# Values estimated by a neural network for materials that may not exist (not first-principles results)

crystal; space group; functional; largest thickness coupling k2 [%]
Mn₃VSe₄; #215; ML-r2SCAN+U+rVV10 and HSE06; 0.5
Zn₂SO₅; #5; ML-r2SCAN; 7.9
HgTeO₃; #33; ML-r2SCAN+rVV10 and r2SCAN; 3.0
Cs2Ga2Te3S; C2; ML-r2SCAN; 0.6
RaGeTeO6; P312; ML-r2SCAN; 0.0
Rb₂SnHgN₈; #150; ML-r2SCAN; 0.1
Dy₃AlO₆; #36; ML-r2SCAN; 0.3
Cs₂NaAsO₄; #36; ML-r2SCAN; 0.1
MgCdNiTi₃O₉; #143; ML-r2SCAN+U and HSE06; 0.2
ordered SnSe₀.₅S₀.₅; #160; ML-r2SCAN+rVV10 and r2SCAN; 31.1
Ho₃FeO₆; #29; ML-r2SCAN; 0.3
Ca₄OBr₆; #186; ML-r2SCAN+rVV10 and r2SCAN; 0.3
BaNiSO₆; #149; ML-r2SCAN+U; 0.5
KDyFeWO₆; #4; ML-r2SCAN+U and HSE06; 0.8
Ca₂SO₅; #5; ML-r2SCAN; 4.0
Sr₂InGaO₅; #26; ML-r2SCAN; 2.0
ZnAlSnSe₄; #82; ML-r2SCAN+rVV10 and r2SCAN; 0.7
Si7BS15; I-42d; ML-r2SCAN; 0.1
MnTa₃(NO₄)₆; #1; ML-r2SCAN+U and HSE06; 0.9
KTmSiS₄; #19; ML-r2SCAN+rVV10 and r2SCAN; 0.1
BaNi₃O₄; #40; ML-PBEsol+U; 0.1
Li4Ta3BiO12; R3; ML-r2SCAN; 8.3
Ag₂AuTaTe₄; #111; ML-r2SCAN+rVV10 and r2SCAN; 0.5
PbTeS3; Pna21; ML-r2SCAN+rVV10 and r2SCAN; 15.2
Ba₂MgFe₂CuW₃O₁₈; #8; ML-r2SCAN+U and PBEsol+U; 2.9
ordered WTe₀.₅S₁.₅; #156; ML-r2SCAN+rVV10 and r2SCAN; 0.2
N₄H₅LiO₆; #4; ML-r2SCAN+rVV10 and r2SCAN; 0.9
Rb₄Ba₄Cu₂H₈Pd₂W; #6; ML-r2SCAN+rVV10 and r2SCAN; 0.4
Ba4OBr6; P63mc; ML-r2SCAN+rVV10 and r2SCAN; 2.3
ordered Cr₂Te₁.₅S₄.₅W; #9; ML-r2SCAN+rVV10 and r2SCAN; 0.3
Na6TaNbS8; I-4; ML-r2SCAN+rVV10 and r2SCAN; 1.1
Gd₆Ta₂In₂SiO₁₉; #4; ML-r2SCAN and HSE06; 2.7